Machine-learning estimates, not calculations

With estimated HSE06, we obtain for the Sn–Cl complex (Sn(Si)–Cl(i)) in Si2N2O (disilicon dinitride oxide) (Cmc2_1, orthorhombic) an Eb (neutral pair from neutral constituents, energy cost of separating the pair) of 0.59 eV.
Calculations on Cr interstitial migration in SiC (silicon carbide) (P6_3mc, hexagonal) (4H, 2+ charge state) with ML-estimated HSE06 yield a migration barrier of 3.33 eV.
Calculations on the Cl–H complex (Cl(i)–H(i)) in HfSiO4 (hafnium orthosilicate) (I4_1/amd, tetragonal) with ML-HSE06 (remark: shallow levels aren't counted) yield a transition level (0/-2) below Ec of 1.95 eV.
With ML-predicted HSE06, we obtain for the C–Sb complex (C(O)–Sb(Si)) in alpha-quartz silicon dioxide (remark: shallow levels aren't counted) a transition level (-1/-3) above Ev of 7.11 eV.